Neural-network predictions (not first-principles results).

compound & symmetry & system & method & remark & result \\
\hline
CaCN$_{2}$ & R$\bar{3}$m & H in an interstitial position, at the allowed chemical potentials that minimize its formation energy & ML-r²SCAN with HSE06 band edges & further charges may be stable & midgap formation energy 2.2 eV \\
PrZrC2 & Pnma & (100) surface & an ML model of the study of adsorption in HSE06+D4 (starting from r²SCAN+rVV10's structures) & - & H* adsorption energy ΔE$_{ads}$ (hybrid DFT, HSE06+D4) -1.2 eV \\
NdSeO$_{3}$Cl & Pnma & O vacancy & ML-r²SCAN with HSE06 band edges & further charges may be stable; 4f levels left out & (+/0) CTL above the VBM 2.3 eV \\
Sn$_{4}$Zr$_{5}$N$_{3}$ & P$\bar{3}$m1 & - & ML-DFT (r2SCAN) & - & B$_{0}$ 124 GPa \\
CrSbS$_{2}$ & P2/c & - & ML-r²SCAN+rVV10, from the Fermi surface & - & direction-averaged plasma frequency 4.6 eV \\
Ca12SbAs4N3 & P3m1 & - & ML-r²SCAN+rVV10 & - & formation energy from the elements -1.3 eV atom⁻¹ \\
Hf4Ni2Rh3Ir7 & P-4m2 & - & ML-DFT (r2SCAN) & - & formation energy from the elements -0.7 eV atom⁻¹ \\
Sr$_{2}$VO$_{9}$Sb$_{2}$ & Cc & - & ML-r²SCAN+U & - & B$_{0}$ 110 GPa \\
Mg$_{2}$ScCSb & P4/mmm & - & ML-DFT (r2SCAN) & - & plasma energy 1.7 eV \\
Al$_{3}$GaO$_{6}$ & R$\bar{3}$ & H in an interstitial position, at the allowed chemical potentials that minimize its formation energy & ML-r²SCAN with HSE06 band edges & further charges may be stable & midgap formation energy 1.7 eV \\
Hf5ZrN4 & C2/m & (10-1) surface & ML-DFT (r2SCAN) & - & surface energy 1.8 J/m2 \\
(10$\bar{1}$1)-oriented WFeN$_{2}$ surface & P6$_{3}$/mmc & - & ML-DFT (r2SCAN) & - & surface energy 2.5 J/m2 \\